{"formula": "InSi", "sg": "P4/mmm", "case": "(001) surface", "xc": "ML-RPBE", "adsorption energy of COOH calculated with the RPBE functional [eV]": 0.07}
{"formula": "tetragonal Sm3Sc2Zn12Cu (001)", "sg": "P4mm", "xc": "ML-RPBE", "energy of hydrogen adsorption with the revised Perdew–Burke–Ernzerhof (RPBE) functional [eV]": -0.32}
{"formula": "rhombohedral Sc5Hf3C8 (10-11)", "sg": "R-3m", "xc": "an ML model of the study of adsorption in HSE06 (starting from r2SCAN's structures)", "energy of oxygen adsorption with the Heyd–Scuseria–Ernzerhof (HSE06) functional [eV]": -1.91}
{"formula": "HfZn2", "sg": "P6/mmm", "case": "(30-31) surface", "xc": "ML-RPBE", "energy of hydrogen adsorption with the revised Perdew–Burke–Ernzerhof (RPBE) functional [eV]": -0.56}
{"formula": "Ho3Fe2Ge3", "sg": "Cmcm", "case": "(010) surface", "xc": "ML-RPBE", "energy of nitrogen adsorption with the revised Perdew–Burke–Ernzerhof (RPBE) functional [eV]": -0.56}
{"formula": "trigonal BaSr2Cu18P6 (0001)", "sg": "P-3", "xc": "ML-DFT-r2SCAN", "H adsorption energy (r2SCAN) [eV]": -0.28}
{"formula": "CuPb2GaTe4", "sg": "I-42m", "case": "(102) surface", "xc": "ML-DFT-r2SCAN", "O adsorption energy (r2SCAN) [eV]": 1.24}
{"formula": "CeSB4", "sg": "I4/mmm", "case": "(111) surface", "xc": "ML-RPBE", "energy of hydrogen adsorption with the revised Perdew–Burke–Ernzerhof (RPBE) functional [eV]": -0.42}
{"formula": "Na2IrN", "sg": "Cmcm", "case": "(011) surface", "xc": "ML-BEEF-vdW, on RPBE's structures", "O adsorption energy (BEEF-vdW) [eV]": -0.22}
{"formula": "AlPO4", "sg": "P3", "case": "(11-20) surface", "xc": "ML-RPBE", "adsorption energy of OH calculated with the RPBE functional [eV]": 1.02}
{"formula": "orthorhombic PdZn (011)", "sg": "Pnma", "xc": "ML-RPBE", "energy of oxygen adsorption with the revised Perdew–Burke–Ernzerhof (RPBE) functional [eV]": 1.25}
{"formula": "orthorhombic Mg2In3Ga (012)", "sg": "Pmm2", "xc": "ML-RPBE", "energy of oxygen adsorption with the revised Perdew–Burke–Ernzerhof (RPBE) functional [eV]": -0.75}
{"formula": "HgRe2O8", "sg": "P-3m1", "case": "(10-11) surface", "xc": "ML-RPBE", "adsorption energy of CO calculated with the RPBE functional [eV]": -0.17}
{"formula": "orthorhombic Zr3GaN (130)", "sg": "Cmcm", "xc": "ML-RPBE", "energy of hydrogen adsorption with the revised Perdew–Burke–Ernzerhof (RPBE) functional [eV]": -1.17}
{"formula": "Fe3Pd6Al", "sg": "P21/m", "case": "(10-1) surface", "xc": "ML-RPBE", "energy of hydrogen adsorption with the revised Perdew–Burke–Ernzerhof (RPBE) functional [eV]": -0.28}
{"formula": "monoclinic U5Ti2P4W5C4 (11-2)", "sg": "C2/m", "xc": "ML-RPBE", "energy of hydrogen adsorption with the revised Perdew–Burke–Ernzerhof (RPBE) functional [eV]": -0.76}
{"formula": "cubic C (111)", "sg": "Fm-3m", "xc": "an ML model of the study of adsorption in HSE06+D4 (starting from r2SCAN+rVV10's structures)", "S adsorption energy (HSE06+D4) [eV]": -2.21}
{"formula": "KAlHfSiN4", "sg": "P21/m", "case": "(10-1) surface", "xc": "ML-RPBE", "adsorption energy of OH calculated with the RPBE functional [eV]": -0.03}
{"formula": "monoclinic Ba2CdO2I2 (010)", "sg": "C2/m", "xc": "ML-RPBE", "adsorption energy of CO calculated with the RPBE functional [eV]": -0.18}
{"formula": "rhombohedral Mo3Cr3Sc2 (10-11)", "sg": "R32", "xc": "an ML model of the study of adsorption in HSE06+D4 (starting from r2SCAN's structures)", "HSE06-D4 adsorption energy of H2O [eV]": -1.06}
{"formula": "monoclinic La2Y3Co2 (11-1)", "sg": "C2/m", "xc": "ML-DFT-r2SCAN", "energy of adsorption of CO (r²SCAN meta-GGA) [eV]": -2.95}
{"formula": "orthorhombic PdP (010)", "sg": "Pbca", "xc": "ML-RPBE", "energy of hydrogen adsorption with the revised Perdew–Burke–Ernzerhof (RPBE) functional [eV]": -0.22}
{"formula": "monoclinic Zr12Mn7Si12Mo7 (101)", "sg": "C2/c", "xc": "an ML model of the study of adsorption in HSE06+D4 (starting from r2SCAN's structures)", "O adsorption energy (HSE06+D4) [eV]": -2.74}
{"formula": "Er2USn3Rh2Au6", "sg": "R-3m", "case": "(0001) surface", "xc": "ML-DFT-r2SCAN", "H adsorption energy (r2SCAN) [eV]": -0.01}